Estimates for ideal, clean interfaces

* tetragonal AgAlS<sub>2</sub> (110) on trigonal MgCl<sub>2</sub> (0001): ML-estimated r2SCAN+rVV10 work of separation 0.17 J m-2